Properties predicted by machine learning for materials that may not exist (not calculations).

At the ML-HSE06 level, Pb2V2O7 [P21/c] shows a predicted bandgap of 3.97 eV. According to ML-HSE06, Cs6FH5 [I4cm, #108] has a predicted bandgap of 3.40 eV. At the ML-HSE06 level, O24Os2Sr7Ti6V [P1, #1] shows a predicted bandgap of 0.84 eV. At the ML-HSE06 level, AuInI4 [C2/c] shows a predicted bandgap of 2.64 eV. According to ML-HSE06, Au6Ca2Cu4YZn2 [Cmcm, #63] has a predicted bandgap of 0.00 eV. According to ML-HSE06, HfIn7O12 [R-3, #148] has a predicted bandgap of 0.00 eV. According to ML-HSE06, BaNNbS2 [P-1, #2] has a predicted bandgap of 1.77 eV. According to ML-GW (G0W0 from r2SCAN), HgTiMoO6 [Pbcn] has a predicted bandgap of 3.59 eV. At the ML-HSE06 level, spinel MgS4Yb2 shows a predicted bandgap of 2.15 eV. At the ML-G0W0 with spin-orbit coupling level, Al2Li2MnO6 [C2/c, #15] shows a predicted bandgap of 5.11 eV. According to ML-HSE06, InGaThCl6 [P-31c] has a predicted bandgap of 4.32 eV. According to ML-HSE06, AuInSe2Te4 [I-42m, #121] has a predicted bandgap of 0.00 eV. According to ML-HSE06, CdGa10O16 [R3m] has a predicted bandgap of 3.57 eV. According to ML-HSE06, AgAlS6Se2Zn6 [Imm2, #44] has a predicted bandgap of 2.55 eV. At the ML-G0W0 with spin-orbit coupling level, P4Rb2Zn5 [Cmcm, #63] shows a predicted bandgap of 1.46 eV. At the ML-HSE06 level, In2PtSe4 [C2/m, #12] shows a predicted bandgap of 0.44 eV.